Estimates, from a fitted model

# ML-estimated linear thermal expansion coefficient [10⁻⁶/K]; ML-estimated average volume per atom [Å³]; ML-estimated isotropic shear modulus [gigapascals]
MgMnTa4O12: 5.3 11.74 83
Ni0.08Zn0.92TeO4: 7.8 11.30 69
Rb2Tb3Cr3N3O22: 18 14.34 17.9
Ni0.35Rh0.65: 10 12.90 115
Na2F: 44 18.34 11.6
TaCoGeCr: 8.0 13.34 115
Ti0.69Nb0.31: 9 17.64 24.9
Mg2Ru2O7: 7.1 10.61 81